# Values estimated by a neural network for real and hypothetical materials

ML-r2SCAN gives TlSc(CO3)2 (C2/c, monoclinic) an estimated VBM–CBM gap of 4.36 eV. ML-r2SCAN predicts that Ba3Mn5AlHO13 (R-3, rhombohedral) has an estimated VBM–CBM gap of 1.44 eV. ML-r2SCAN gives Pt4Al2Ga3 (C2/m) an estimated VBM–CBM gap of 0.00 eV. ML-r2SCAN predicts that AgPF6 (R-3, rhombohedral) has an estimated VBM–CBM gap of 3.92 eV. ML-r2SCAN+rVV10 predicts that Y15Ti2In15Bi16P16 (C2/m, monoclinic) has an estimated VBM–CBM gap of 0.00 eV. ML-r2SCAN gives Sc3CO2 (C2/m) an estimated VBM–CBM gap of 0.00 eV. ML-r2SCAN gives Na3Zn2NpS6 (C2/m) an estimated VBM–CBM gap of 0.66 eV. ML-r2SCAN gives Sr6ScHN3Cl4 (P4/m) an estimated VBM–CBM gap of 0.00 eV. ML-r2SCAN gives GaHfN (gallium hafnium nitride) (R-3m, rhombohedral) an estimated VBM–CBM gap of 0.00 eV. ML-r2SCAN+rVV10 predicts that K2Sr5Ga2Sb12 (F222) has an estimated VBM–CBM gap of 0.51 eV. ML-r2SCAN+rVV10 predicts that BaSr2MnS4 (barium strontium manganese sulfide) (Cmcm, orthorhombic) has an estimated VBM–CBM gap of 1.99 eV. ML-r2SCAN predicts that Ag2RaNb2O7 (silver radium niobium oxide) (Imm2, orthorhombic) has an estimated VBM–CBM gap of 1.72 eV.